Approximate values from a learned model for real and hypothetical materials

formula & symmetry & method & result \\
\hline
LaHf2Zr4ScU4Sn8 & Imm2 & ML-DFT (r2SCAN) & formation energy per atom -0.53 eV per atom \\
amorphous Sb53Mg33Ti14 oxide & - & an ML model of a learned potential & ρ$_{mass}$ 4.26 g/cm3 \\